* bismuth chromium oxide BiCrO3 (R3c): ML-r2SCAN atomic volume 11.8 Å^3/atom
* intermetallic SrScPb6 (P4/mmm): ML-r2SCAN atomic volume 29.4 Å^3/atom
* Sc6HO (P-31c): ML-r²SCAN+U atomic volume 19.0 Å^3/atom
* MgAg2GeSe3S (P1): ML-HSE06+D3 atomic volume 23.8 Å^3/atom
* Mg2Ti3O8 (P63mc): ML-r²SCAN+U atomic volume 11.0 Å^3/atom
* Au5Ga (P21/m): ML-r2SCAN atomic volume 17.4 Å^3/atom
* indium manganese oxide InMnO4 (Cmcm): ML-r²SCAN+U atomic volume 13.2 Å^3/atom
* tantalum titanium phosphide TaTi2P2 (C2/m): ML-r2SCAN atomic volume 15.4 Å^3/atom